Estimates, from a fitted model

For each compound: ML-estimated bandgap [eV]; ML-estimated linear thermal expansion coefficient [10⁻⁶ K⁻¹]; ML-estimated shear modulus G [GPa]; ML-estimated formation enthalpy [eV/atom]
Eu2SrTa2O9 3.64 7.4 75 -3.4
Cd0.46Zn0.54Se 2.12 6.2 21.1 -0.79
Hf0.3Zr0.7NCl0.7 2.74 10.3 42.8 -2.1
Bi4Pb7S13 0.70 16.8 23.3 -0.41
Li2Sr0.96Ba0.04SnS4 (#121) 3.11 15.3 21.0 -1.4
AuGeNaS3 2.46 21.1 10.6 -0.59
Ca0.08Mg0.92O 7.40 11.7 116 -3.1
N1.8Ni0.2H3 4.03 28.1 12.3 -0.11
SrNa2P2FeO8 3.30 13.8 37.9 -2.6
Sm2BClO4 5.19 10.8 45.0 -3.4
Ba0.34Sr1.66ZnWO6 3.64 11.1 57 -2.7
Zn0.07Mn0.93Ga2Se4 2.54 8.6 21.4 -0.79
Cs3NdAs2Se8 1.67 26.3 8.3 -1.0
RbAlTe2 2.61 29.1 9.2 -1.0
KLi3CdAs2 1.36 23.8 19.7 -0.65
H4Hf3C4Br4O4 3.56 16.1 14.3 -1.4
Eu2MnSi2S6N 2.21 8.9 25.7 -1.5
Cd3P0.99As0.01Cl3 2.71 19.7 14.1 -0.9
TlInAs2S6 2.07 17.0 13.0 -0.32
Nb2NiS5 0.28 12.8 30.5 -1.0
LaAs0.92Ge0.08S (#62) 1.02 13.1 39.9 -1.8
KFe(PO4)F (#12) 2.50 12.6 34.5 -2.4
Pr3Er2Br15 4.41 26.1 12.3 -2.2
Ag3IO 1.18 19.3 13.3 -0.27
FeLi4Cl2O4 2.56 20.6 20.7 -1.8
CsTb2MnAg3Te6 1.04 16.8 16.4 -0.9
RbGaBr4 4.54 32.6 5.4 -1.5
CsNbS2O7 3.80 22.7 16.4 -2.0
K0.35LiAg0.65Se (P4/nmm) 1.93 25.1 18.3 -1.0
CsPb2Cl4.61Br0.39 4.28 34.9 8.6 -1.5
Y2ZrSe5 (#62) 1.11 13.5 36.9 -1.9
Cu1.48Zn0.52O 1.85 7.0 18.8 -0.77